Surrogate-model predictions

Crystal & Symmetry & System & Method & Remark & Result \\
\hline
β-Ga2O3 & - & nearest-neighbour configuration of a single Mo atom replacing Ga and P occupying one Ga site & surrogate HSE06 & shallow levels aren't counted & +5/+4 ionization level above the VBM 0.82 eV \\
4H-SiC & P6$_3$mc & S at the C position adjacent to interstitial vanadium & surrogate HSE06 & shallow levels aren't counted & charge-state transition level (+1/+2) referenced to the VBM 1.57 eV \\
cubic Y2O3 & Ia-3 & Al_Y-C_Y pair & ML-HSE06 & shallow levels aren't counted & transition level above valence band (-3/-4) 5.38 eV \\
fluorite CaF2 & - & cadmium on the calcium site next to substitutional lanthanum on the calcium sublattice & ML-predicted HSE06 & shallow levels aren't counted & thermodynamic charge transition level (+2/+1) from the valence band 0.83 eV \\
bixbyite In2O3 & - & calcium replacing an indium atom paired with an iron atom occupying an indium site & ML-estimated HSE06 & shallow levels aren't counted & (+2/+1) level measured from the valence band maximum 0.09 eV \\
alpha-quartz SiO2 & P3221 & magnesium replacing a silicon atom paired with a chromium interstitial & estimated HSE06 & shallow levels aren't counted & energy of the +1/0 transition above the valence band top 2.85 eV \\
cubic diamond (C) & - & nearest-neighbour configuration of Te occupying one C site and substitutional Zn on the C site & surrogate HSE06 & shallow levels aren't counted & transition level above valence band (+2/+1) 0.83 eV \\
2H-WSe2 & - & Br in place of one Se atom next to a H interstitial & ML-HSE06 & shallow levels aren't counted & +1/0 charge-state transition energy above the VBM 1.24 eV \\
bixbyite Sc2O3 & - & C_O-V_O complex & ML-predicted HSE06 & shallow levels aren't counted & ε(0/-1) above the valence band maximum 4.15 eV \\
hexagonal La2O3 & - & P substituting for O directly beside substitutional Al on the La site & ML-estimated HSE06 & shallow levels aren't counted & transition level above valence band (+7/+5) 1.42 eV \\
wurtzite AlN & - & Li on the Al site paired with P replacing an Al atom & ML-HSE06 & shallow levels aren't counted & transition level for 0/-2 relative to the VBM 4.88 eV \\
rutile SnO2 & P42/mnm & extra, interstitial H atom beside substitutional La on the Sn sublattice & estimated HSE06 & shallow levels aren't counted & +1/0 level, VBM-referenced 0.45 eV \\